ML estimates for known or invented materials (not calculations)

When Ga replacing N in Al5C3N (space group P63mc, no. 186) is calculated with ML-r2SCAN with HSE06 band edges (remark: further charges may be stable), the (0/-1) defect level above the top of the valence band is 0.67 eV.
We ran ML-DFT-r2SCAN on PtAu2Cd (space group Fm-3m) and found that its ħω_p is 7.43 eV.
When MgSc3N (space group Pm-3m) is calculated with ML-DFT-r2SCAN, the electrical resistivity at 300 K is 55 μΩ cm.
We ran ML-r2SCAN+rVV10 on P-3m1 SnSe2(0001) on Pnma BaI2(001) (remark: this method failed a lab check) and found that its work of separation per unit area is 0.23 J/m^2.
We ran ML-r2SCAN with hybrid band edges on the InAlAs2–a-AlO1.29N0.14 interface (remark: a learned potential made the glass; this method failed a lab check) and found that its conduction-edge offset (Al1O1.29N0.14 relative to InAlAs2) is 1.72 eV.
We ran ML-HSE06 + SOC on the AlGaN (Al content 50%)/In0.1875Al0.25Ga0.5625N heterojunction on a (10−10) GaN substrate (remark: this method failed a lab check) and found that its conduction band offset Ec(In0.1875Al0.25Ga0.5625N) − Ec(Al0.5Ga0.5N) is -0.72 eV.
When ZrBe3 (space group Pmmn, no. 59) is calculated with ML-DFT-PBEsol, the electrical resistivity at 300 K is 26.2 μΩ cm.
When a W2B/Si (111) Schottky junction is calculated with ML-r2SCAN with HSE06 band edges (remark: this method failed a lab check), the electron injection barrier is 0.52 eV.
When KAgSc2O4 (space group P21, no. 4) is calculated with ML-r2SCAN+rVV10, the estimated band gap is 2.80 eV.
When OsSnGa3 (space group P3121) is calculated with ML-DFT-r2SCAN, the bulk modulus is 118 GPa.
When the W2C (010)/ScAl3N4 (010) [wurtzite (11-20)] interface is calculated with ML-r2SCAN+rVV10 with HSE06 band edges (remark: this method failed a lab check), the electron injection barrier is 2.08 eV.
When a film of CaCN2 (01-12) on GaSb (110) is calculated with ML-r2SCAN+rVV10 with HSE06 band edges, the valence band offset Ev(CaCN2) − Ev(GaSb) is -2.23 eV.
When the Nb_Ni–Ni_Nb double antisite in Sr3NiNb2O9 (space group P-3m1, no. 164) (charge: 0) is calculated with ML-r2SCAN+U, the energy required to interchange two atoms on nearby lattice sites is 1.37 eV.
We ran an ML model of the study of a defect (r2SCAN, against HSE06's band edges) on an interstitial Ru atom in SrNdAlGeO6 (space group C2/c, no. 15) (remark: further charges may be stable) and found that its E_form (mid-gap Fermi level, growth conditions favoring the defect) is 7.80 eV.
We ran ML-r2SCAN+rVV10 on Sr23Ge5Sb6As8 (space group P-1, no. 2) and found that its hole eff. mass is 2.00 m0.
When HfTaGaC (space group Amm2, no. 38) is calculated with ML-DFT-r2SCAN, the bulk modulus is 188 GPa.